Q: What does ML-r2SCAN+rVV10 with HSE06 band edges give for a KNdTe2(0001) [R-3m]/Si(100) [Fd-3m] heterostructure, lattice match 4 (remark: 4f levels left out)?
A: The conduction band offset of KNdTe2 with respect to Si is 0.80 eV.

Q: What does ML-r2SCAN+rVV10 with HSE06 band edges give for a Na4OI2(001) [I4/mmm]/SrTiO3(110) [Pm-3m] heterostructure?
A: The conduction band offset of Na4OI2 with respect to SrTiO3 is 2.09 eV.

Q: What does ML-r2SCAN+rVV10 with HSE06 band edges give for a ZnAs2(100) [P21/c]/Cu2ZnSnS4(100) [I-4] heterostructure?
A: The conduction band offset of ZnAs2 with respect to Cu2ZnSnS4 is 0.12 eV.

Task: estimate the ML-r2SCAN+rVV10 with HSE06 band edges result for a Li2S(111) [Fm-3m]/Al2O3(01-12) [R-3c] heterostructure.
Answer: conduction band offset of Li2S with respect to Al2O3 -2.07 eV

Task: estimate the ML-r2SCAN+rVV10 with HSE06 band edges result for Fm-3m CaTe(100) on I41/amd LuPO4(110), fit 2.
Answer: conduction band offset of CaTe with respect to LuPO4 -1.75 eV

Task: estimate the ML-r2SCAN+rVV10 with HSE06 band edges result for Cmcm CaSO4(001) on R-3 Ba2BiSbO6(11-20).
Answer: conduction band offset of CaSO4 with respect to Ba2BiSbO6 3.17 eV

Q: What does ML-r2SCAN+rVV10 with HSE06 band edges give for a La2O2Te(103) [I4/mmm]/KHgF3(100) [Pm-3m] heterostructure?
A: The conduction band offset of La2O2Te with respect to KHgF3 is 2.40 eV.

Task: estimate the ML-r2SCAN+rVV10 with HSE06 band edges result for a GdScO3(100) [Pnma]/Ga2O3(100) [C2/m] heterostructure (remark: 4f levels left out).
Answer: conduction band offset of GdScO3 with respect to Ga2O3 2.53 eV

Q: What does ML-r2SCAN+rVV10 with HSE06 band edges give for a CaSnO3(01-12) [R-3]/AlInP2(001) [P-4m2] [zincblende (100)] heterostructure?
A: The conduction band offset of CaSnO3 with respect to AlInP2 is -0.08 eV.

Task: estimate the ML-r2SCAN+rVV10 with HSE06 band edges result for a NdScO3(001) [Pnma]/B(11-20) [R-3m] heterostructure (remark: 4f levels left out).
Answer: conduction band offset of NdScO3 with respect to B 0.15 eV

Q: What does ML-r2SCAN+rVV10 with HSE06 band edges give for a PbSe(110) [Fm-3m]/Dy2O3(110) [Ia-3] heterostructure (remark: 4f levels left out)?
A: The conduction band offset of PbSe with respect to Dy2O3 is -2.69 eV.

Task: estimate the ML-r2SCAN+rVV10 with HSE06 band edges result for an InPS4(100) [I-4]/Tm2O2S(0001) [P-3m1] heterostructure (remark: 4f levels left out).
Answer: conduction band offset of InPS4 with respect to Tm2O2S -1.77 eV

Q: What does ML-r2SCAN+rVV10 with HSE06 band edges give for P42/mnm MgF2(110) on P4/nmm CaHI(001)?
A: The conduction band offset of MgF2 with respect to CaHI is 1.09 eV.

Task: estimate the ML-r2SCAN+rVV10 with HSE06 band edges result for a Nd2O2Se(0001) [P-3m1]/SrSi6N8(110) [Imm2] heterostructure (remark: 4f levels left out).
Answer: conduction band offset of Nd2O2Se with respect to SrSi6N8 -1.15 eV

Task: estimate the ML-r2SCAN+rVV10 with HSE06 band edges result for Fm-3m Rb2O(111) on R3m InSe(0001).
Answer: conduction band offset of Rb2O with respect to InSe 2.28 eV

Q: What does ML-r2SCAN+rVV10 with HSE06 band edges give for Pnma LaCrO3(001) on I-42d ZnSnAs2(110)?
A: The conduction band offset of LaCrO3 with respect to ZnSnAs2 is 1.63 eV.

Task: estimate the ML-r2SCAN+rVV10 with HSE06 band edges result for a Li2O(111) [Fm-3m]/InGaN2(100) [Pmc21] [wurtzite (11-20)] heterostructure.
Answer: conduction band offset of Li2O with respect to InGaN2 3.42 eV

Q: What does ML-r2SCAN+rVV10 with HSE06 band edges give for a TiO2(112) [I41/amd]/NaF(100) [Fm-3m] heterostructure?
A: The conduction band offset of TiO2 with respect to NaF is -4.04 eV.

Q: What does ML-r2SCAN+rVV10 with HSE06 band edges give for a Cs2TeBr6(111) [Fm-3m]/Ba3Nb2O8(01-12) [R-3m] heterostructure?
A: The conduction band offset of Cs2TeBr6 with respect to Ba3Nb2O8 is -3.17 eV.

Q: What does ML-r2SCAN+rVV10 with HSE06 band edges give for a LaOCl(001) [P4/nmm]/InP(100) [F-43m] heterostructure, lattice match 2?
A: The conduction band offset of LaOCl with respect to InP is 1.40 eV.

Q: What does ML-r2SCAN+rVV10 with HSE06 band edges give for Fm-3m LiI(100) on I4/mmm Na2HgO2(001), fit 3?
A: The conduction band offset of LiI with respect to Na2HgO2 is 1.85 eV.

Q: What does ML-r2SCAN+rVV10 with HSE06 band edges give for a PbS(100) [Fm-3m]/BiOCl(001) [P4/nmm] heterostructure, lattice match 2?
A: The conduction band offset of PbS with respect to BiOCl is 0.73 eV.

Q: What does ML-r2SCAN+rVV10 with HSE06 band edges give for Pnma YCrO3(001) on I4/mmm Ca4P2O(101)?
A: The conduction band offset of YCrO3 with respect to Ca4P2O is 0.54 eV.

Q: What does ML-r2SCAN+rVV10 with HSE06 band edges give for an YScO3(110) [Pnma]/FeP2(010) [Pnnm] heterostructure?
A: The conduction band offset of YScO3 with respect to FeP2 is 2.51 eV.

Q: What does ML-r2SCAN+rVV10 with HSE06 band edges give for a Sr2Si(100) [Pnma]/BaS(100) [Fm-3m] heterostructure?
A: The conduction band offset of Sr2Si with respect to BaS is 0.35 eV.

Task: estimate the ML-r2SCAN+rVV10 with HSE06 band edges result for a NaCl(100) [Fm-3m]/ZnGeP2(110) [I-42d] heterostructure.
Answer: conduction band offset of NaCl with respect to ZnGeP2 2.06 eV

Q: What does ML-r2SCAN+rVV10 with HSE06 band edges give for a LaYO3(110) [Pnma]/Pb2OClF(010) [Cmme] heterostructure?
A: The conduction band offset of LaYO3 with respect to Pb2OClF is 3.21 eV.

Q: What does ML-r2SCAN+rVV10 with HSE06 band edges give for P42/mnm MgF2(100) on Fddd Sc2Se3(001)?
A: The conduction band offset of MgF2 with respect to Sc2Se3 is 2.30 eV.

Q: What does ML-r2SCAN+rVV10 with HSE06 band edges give for a MgAl2O4(110) [Fd-3m]/BaTiO3(010) [Amm2] heterostructure?
A: The conduction band offset of MgAl2O4 with respect to BaTiO3 is 3.32 eV.

Task: estimate the ML-r2SCAN+rVV10 with HSE06 band edges result for a SrF2(111) [Fm-3m]/InSiTe3(0001) [P-31m] heterostructure.
Answer: conduction band offset of SrF2 with respect to InSiTe3 4.36 eV

Q: What does ML-r2SCAN+rVV10 with HSE06 band edges give for a Gd2Sn2O7(110) [Fd-3m]/InP(110) [F-43m] heterostructure (remark: 4f levels left out)?
A: The conduction band offset of Gd2Sn2O7 with respect to InP is 1.02 eV.

Q: What does ML-r2SCAN+rVV10 with HSE06 band edges give for a CuSbS2(001) [Pnma]/InS(010) [Pnnm] heterostructure, lattice match 3?
A: The conduction band offset of CuSbS2 with respect to InS is 0.11 eV.